Approximate values: calculated results with some random noise added.

For Ir in Ta at 550 K, the approximate DFT (r2SCAN) GB segregation free energy is about -0.29 eV.
When gold containing dissolved rhenium at 400 kelvin is treated with approximate DFT (r2SCAN), the GB segregation free energy is about -0.08 eV.
In the approximate DFT (r2SCAN) description of nickel containing dissolved fluorine at 700 kelvin, the GB segregation free energy is -1.53 eV.
Note that the approximate DFT (r2SCAN) GB segregation free energy for rhodium containing dissolved molybdenum at 500 kelvin is about -0.4 eV.
Modelling Ge in W at 400 K with approximate DFT (r2SCAN), one finds that the GB segregation free energy is -1.63 eV.
At the approximate DFT (r2SCAN) level, the GB segregation free energy for palladium containing dissolved lithium at 800 kelvin is about -0.1 eV.
For copper containing dissolved thallium at 650 kelvin, we find the approximate DFT (r2SCAN) GB segregation free energy to be -0.6 eV.
